Q: What does ML-r²SCAN+rVV10 and HSE06 give for K3FeS3 (potassium iron sulfide) [P21/c, no. 14]?
A: The static dielectric constant is 7.8.

Task: estimate the ML-r2SCAN result for Fr2NaAlCl6 (francium sodium aluminum chloride) [Fm-3m, no. 225].
Answer: static dielectric constant 6.29

Task: estimate the ML-r²SCAN+U, with HSE06's ε∞ result for Na3SrFe2(PO4)3 [C2/c].
Answer: static dielectric constant 10.3

Q: What does ML-r²SCAN+U+rVV10 and HSE06 give for Mg(H2SO4)2(HSO4)2 [P21/c, no. 14]?
A: The static dielectric constant is 4.79.

Task: estimate the ML-r²SCAN+U+rVV10 and HSE06 result for NdCuO3 (neodymium copper oxide) [Pbcm, no. 57].
Answer: static dielectric constant 12.3

Task: estimate the ML-r²SCAN and r²SCAN+rVV10 result for CsK2ZnAgI6 [Pmn21, no. 31].
Answer: static dielectric constant 6.32

Task: estimate the ML-r2SCAN result for CrMoO6 (chromium molybdenum oxide) [P-1, no. 2].
Answer: static dielectric constant 20.1

Task: estimate the ML-r2SCAN result for Ac2HfN2Se2 [I4/mmm, no. 139].
Answer: static dielectric constant 38.4

Task: estimate the ML-r2SCAN result for K2IrAgH6 (potassium iridium silver hydride) [P-3m1, no. 164].
Answer: static dielectric constant 6.7

Q: What does ML-r2SCAN give for K2AgAlSbAs [C2/m, no. 12]?
A: The static dielectric constant is 12.2.

Q: What does ML-r2SCAN give for K2Sr3Np6Ta9O42 [C2, no. 5]?
A: The static dielectric constant is 27.4.

Task: estimate the ML-r²SCAN+U result for LaY2GaO6 (lanthanum yttrium gallium oxide) [Pmmm, no. 47].
Answer: static dielectric constant 27.1

Task: estimate the ML-PBEsol+U result for CeSrO3 (cerium strontium oxide) [Pnma, no. 62].
Answer: static dielectric constant 27.0

Q: What does ML-r²SCAN+rVV10 and PBEsol+U give for Lu2SnTe4 (lutetium tin telluride) [Fd-3m, no. 227]?
A: The static dielectric constant is 20.4.

Task: estimate the ML-HSE06 result for Sr2ScNbSi2O10 [P-1].
Answer: static dielectric constant 16.2

Task: estimate the ML-r²SCAN+U and HSE06 result for K6Rb2Be3NiO12 [Cm].
Answer: static dielectric constant 7.2

Task: estimate the ML-r²SCAN and r²SCAN+rVV10 result for silicon ditelluride [P21/c, no. 14].
Answer: static dielectric constant 8.9

Q: What does ML-r²SCAN and r²SCAN+rVV10 give for CaErAgSe3 (calcium erbium silver selenide) [Cmcm, no. 63]?
A: The static dielectric constant is 17.9.

Task: estimate the ML-r²SCAN and HSE06 result for SrCuF5 (strontium copper fluoride) [C2/c, no. 15].
Answer: static dielectric constant 6.48

Task: estimate the ML-r2SCAN result for K3In(PO4)2 [C2/m, no. 12].
Answer: static dielectric constant 8.7

Q: What does ML-r2SCAN give for Cu5ScO4 (copper scandium oxide) [Pmma, no. 51]?
A: The static dielectric constant is 13.7.

Task: estimate the ML-r2SCAN result for Na2CdSeO4 [P21/c, no. 14].
Answer: static dielectric constant 7.9

Task: estimate the ML-r²SCAN+U and HSE06 result for CrSnF7 [P21/c].
Answer: static dielectric constant 5.70

Task: estimate the ML-r2SCAN result for Li2CaSe2 (lithium calcium selenide) [P-3m1, no. 164].
Answer: static dielectric constant 9.3

Task: estimate the ML-r²SCAN+U and HSE06 result for BaWO3 [P-1].
Answer: static dielectric constant 21.8

Task: estimate the ML-r2SCAN result for Ca4HfO6 (calcium hafnium oxide) [R-3c, no. 167].
Answer: static dielectric constant 22.9

Q: What does ML-r²SCAN and HSE06 give for Ca3IrO6 (calcium iridium oxide) [R-3, no. 148]?
A: The static dielectric constant is 11.8.

Q: What does ML-r²SCAN and HSE06 give for copper pyrophosphate [C2/c, no. 15]?
A: The static dielectric constant is 6.9.

Task: estimate the ML-r²SCANh result for Y6Ga5N11 (yttrium gallium nitride) [P2/c, no. 13].
Answer: static dielectric constant 27.2

Task: estimate the ML-r2SCAN result for Mg2BeZn2S5 (magnesium beryllium zinc sulfide) [P21/c, no. 14].
Answer: static dielectric constant 7.8

Task: estimate the ML-r2SCAN result for Sr2YSbO6 [Fm-3m, no. 225].
Answer: static dielectric constant 26.6

Q: What does ML-r2SCAN give for Cu2SiS3 [Cc, no. 9]?
A: The static dielectric constant is 9.8.